Surrogate-model predictions

Task: estimate the ML-predicted r2SCAN+rVV10 result for a cubic RuSi(100)/orthorhombic SrSi₆N₈(100) stack.
Answer: ideal work of separation 2.58 J/m2

Task: estimate the ML-predicted r2SCAN+rVV10 result for a film of Pb(111) on La₂O₃(0001) (A-type sesquioxide type) (remark: this method failed a lab check: a work of adhesion's change between two substrates).
Answer: ideal work of separation 0.42 J/m2

Task: estimate the ML-predicted r2SCAN+rVV10 result for a cubic NdTe(100)/cubic LaS(100) stack.
Answer: ideal work of separation 0.77 J/m2

Task: estimate the ML-predicted r2SCAN+rVV10 result for a cubic Th(111)/orthorhombic CrB₄(001) stack.
Answer: ideal work of separation 3.44 J/m2

Q: What does ML-predicted r2SCAN+rVV10 give for I41md NbP(101) on P63/mcm Hf5Ge3(10-11)?
A: The ideal work of separation is 3.59 J/m2.

Task: estimate the ML-predicted r2SCAN+rVV10 result for an orthorhombic TiSi(001)/tetragonal Ba₂ZrO₄(110) stack (remark: this method failed a lab check: work of separation).
Answer: ideal work of separation 1.51 J/m2

Q: What does ML-predicted r2SCAN+rVV10 give for a hexagonal AlN(101̄0)/monoclinic ScNbO₄(010) stack?
A: The ideal work of separation is 2.16 J/m2.

Task: estimate the ML-predicted r2SCAN+rVV10 result for a monoclinic TlAsS₂(001)/cubic GaN(110) stack.
Answer: ideal work of separation 0.68 J/m2